These calculated values have been blurred a little, so none is exact.

The approximate HSE06 hybrid DFT number for the pairing energy (S_As⁺¹ + V_As⁺¹ + 2 e⁻ ⇌ (S_As-V_As)⁰, positive = bound) of the (S_As + V_As) complex in CuAu-I ordered GaInAs2 (ordered alloy) is about 0.2 eV.
Q: What is the approximate r²SCAN with HSE06 band edges n-SBH for PdSn3 in contact with boron phosphide (001) (remark: this method failed its lab check)? A: 0.2 eV.
The pairing energy (neutral pair from neutral constituents, positive = bound) that approximate HSE06 hybrid DFT assigns to the (In_Hf + F_i) complex in monoclinic HfO2 (P21/c) (remark: In_Hf–F_i(0) can rearrange into a lower defect; the host may rearrange around In_Hf–F_i(0); In_Hf–F_i can rearrange into a lower defect; the host may rearrange around F_i(0); F_i can rearrange into a lower defect) is 1.40 eV.
The approximate r²SCAN+rVV10 unrelaxed work of separation W_sep for ruthenium(10-11)/monolayer zirconium trisulfide (remark: the sheet didn't stay whole) is about 4.83 J/m^2.
With approximate r²SCAN (VASP, relaxed), the segregation energy ΔE_seg vs. bulk for As for Si in plane 2 (site 3, with 4 Si as neighbours) at a contact of amorphous Ti0.33Si0.67 on Si, sample 1 is -0.7 eV.
For the dicalcium silicide (100)/magnesium oxide (100) interface, we find the approximate r²SCAN+rVV10 with HSE06 band edges VBO (film relative to the substrate) to be 4.45 eV.
This section concerns MgSe0.875Te0.125/MgSe on MgSe0.9375Te0.0625(001), whose CBO (second layer relative to the first layer) in approximate HSE06+SOC is -0.03 eV.
In this work, the ΔE vs. main interface site (Ge site, Ge interior) for C in place of Ge or Si at the interface of Ge on Si(111) (1.95×10¹⁴ per cm²) at the approximate HSE06 hybrid DFT level is about 0.26 eV.
